Estimates, from a fitted model

# ML-estimated thermal conductivity [W/(cm K)]; ML-estimated bulk modulus [GPa]; ML-estimated Debye temperature [kelvins]
MnP3 is 0.10, 110, 615
Ag5AlO4 is 0.018, 90, 208
CrIO is 0.058, 30, 240
Li2Zr0.3Ti0.7O3 is 0.022, 110, 651
TlAg0.5Na0.5Se (Pnma) is 0.0032, 30, 143
SiRhS3 is 0.09, 51, 310
LiTl2I3 is 0.0028, 16, 108
AgBa2AlTe4 is 0.0068, 33, 173
BiN3O9 is 0.011, 23, 236
HfMoO4 is 0.048, 210, 494
Ba3Bi2Ge7 is 0.037, 43, 206
TcCO3 is 0.074, 120, 464
Gd2.98Pb0.02Fe5O12 is 0.045, 160, 494
Sc2SeO is 0.10, 120, 425
InCuSe0.14S1.86 is 0.036, 66, 270
HfNa2O6W is 0.025, 130, 437
RbGdY2O5 is 0.018, 110, 390
In0.95Yb0.05BO3 is 0.13, 170, 528
RbDy2Tl2SbS6 is 0.0065, 36, 192
InNiP (F-43m) is 0.24, 120, 308
Na5TiAs3 is 0.017, 28, 262
Eu2InCl7 is 0.009, 30, 188
Co3Ge2Te6 is 0.016, 43, 196
CGe0.04Si0.96 is 1.7, 220, 1081
CdVHO3 is 0.032, 110, 391
Li3BiS3 is 0.009, 31, 260
O4Sc2Sr is 0.045, 150, 582
NaI0.2Br0.8 is 0.015, 19, 200
RbAsO2F2 is 0.014, 23, 229
CdNi2Cl2O2 is 0.033, 69, 284
Ti3CrSe6 is 0.015, 73, 290
Cu0.003Ag0.007As2Te3 is 0.011, 33, 179